Machine-learning estimates for known or invented materials.

When Tc3W in contact with a-HfO2 is calculated with ML-r²SCAN (remark: a learned potential made the glass), the unrelaxed Wad is 2.64 J m-2. When crystalline Al3Ta in contact with a-Al2O3, interfacial oxygen 4.5 nm⁻² is calculated with ML-r²SCAN (remark: a learned potential made the glass), the unrelaxed Wad is 1.99 J m-2. We ran ML-r²SCAN on crystalline MoWC2 on amorphous ZrO2 (remark: a learned potential made the glass) and found that its unrelaxed Wad is 1.54 J m-2. We ran ML-r²SCAN on LaRh on amorphous ZrO2 (remark: a learned potential made the glass) and found that its unrelaxed Wad is 3.12 J m-2. When crystalline Ti3Nb in contact with a-SiO2 is calculated with ML-r²SCAN (remark: a learned potential made the glass), the unrelaxed Wad is 3.49 J m-2. When crystalline Nb3HfC4 in contact with a-ZrO2, interfacial oxygen 7 nm⁻² is calculated with ML-r²SCAN (remark: a learned potential made the glass), the unrelaxed Wad is 3.12 J m-2. We ran ML-r²SCAN on crystalline Mo3ZrN4 on amorphous Al2O3 with 7 O/nm² between them (remark: a learned potential made the glass) and found that its unrelaxed Wad is 3.12 J m-2. We ran ML-r²SCAN on Ru3Rh in contact with a-Al2O3 (remark: a learned potential made the glass) and found that its unrelaxed Wad is 1.54 J m-2. When RuOs in contact with a-HfO2 is calculated with ML-r²SCAN (remark: a learned potential made the glass), the unrelaxed Wad is 2.17 J m-2. When ScIr in contact with a-Al2O3 is calculated with ML-r²SCAN (remark: a learned potential made the glass), the unrelaxed Wad is 3.14 J m-2. When MnNb on amorphous Al2O3 is calculated with ML-r²SCAN (remark: a learned potential made the glass), the unrelaxed Wad is 2.54 J m-2. We ran ML-r²SCAN on crystalline Hf3WN4 in contact with a-HfO2 (remark: a learned potential made the glass) and found that its unrelaxed Wad is 1.41 J m-2. We ran ML-r²SCAN on crystalline Si3HfN4 in contact with a-Al2O3, interfacial oxygen 4.5 nm⁻² (remark: a learned potential made the glass) and found that its unrelaxed Wad is 3.96 J m-2. When Pt3Co in contact with a-Al2O3, interfacial oxygen 2 nm⁻² is calculated with ML-r²SCAN (remark: a learned potential made the glass), the unrelaxed Wad is 1.61 J m-2. When crystalline Pt3AlN4 on amorphous HfO2 with 4.5 O/nm² between them is calculated with ML-r²SCAN (remark: a learned potential made the glass), the unrelaxed Wad is 3.65 J m-2. We ran ML-r²SCAN on Mo3Ga in contact with a-Al2O3 (remark: a learned potential made the glass) and found that its unrelaxed Wad is 1.23 J m-2. When crystalline MoZrC2 on amorphous Al2O3 is calculated with ML-r²SCAN (remark: a learned potential made the glass), the unrelaxed Wad is 1.31 J m-2. When Ta3Sn in contact with a-Al2O3 is calculated with ML-r²SCAN (remark: a learned potential made the glass), the unrelaxed Wad is 0.96 J m-2. When largely disordered La3Ta in contact with a-Al2O3 is calculated with ML-r²SCAN (remark: a learned potential made the glass), the unrelaxed Wad is 3.79 J m-2. We ran ML-r²SCAN on crystalline Mo3ScN4 on amorphous HfO2 (remark: a learned potential made the glass) and found that its unrelaxed Wad is 2.17 J m-2. When Ni3La on amorphous HfO2 is calculated with ML-r²SCAN (remark: a learned potential made the glass), the unrelaxed Wad is 2.49 J m-2. We ran ML-r²SCAN on crystalline W3Si in contact with a-HfO2 (remark: a learned potential made the glass) and found that its unrelaxed Wad is 2.47 J m-2. We ran ML-r²SCAN on LuV in contact with a-SiO2 (remark: a learned potential made the glass) and found that its unrelaxed Wad is 2.85 J m-2. When CdHf in contact with a-HfO2 is calculated with ML-r²SCAN (remark: a learned potential made the glass), the unrelaxed Wad is 1.95 J m-2. When Lu3W in contact with a-HfSiO4 is calculated with ML-r²SCAN (remark: a learned potential made the glass), the unrelaxed Wad is 3.06 J m-2. When crystalline Ti3Hf on amorphous ZrO2 is calculated with ML-r²SCAN (remark: a learned potential made the glass), the unrelaxed Wad is 4.87 J m-2. When Zn3Cu in contact with a-Al2O3 is calculated with ML-r²SCAN (remark: a learned potential made the glass), the unrelaxed Wad is 0.75 J m-2. We ran ML-r²SCAN on Ca3V on amorphous SiO2 (remark: a learned potential made the glass) and found that its unrelaxed Wad is 3.11 J m-2. When Hf3Pt in contact with a-SiO2 is calculated with ML-r²SCAN (remark: a learned potential made the glass), the unrelaxed Wad is 2.97 J m-2. We ran ML-r²SCAN on Zr on amorphous HfSiO4 with 7 O/nm² between them (remark: a learned potential made the glass) and found that its unrelaxed Wad is 2.04 J m-2. When IrIn on amorphous HfO2 is calculated with ML-r²SCAN (remark: a learned potential made the glass), the unrelaxed Wad is 0.79 J m-2. When Nb3Ta on amorphous ZrO2 is calculated with ML-r²SCAN (remark: a learned potential made the glass), the unrelaxed Wad is 3.46 J m-2.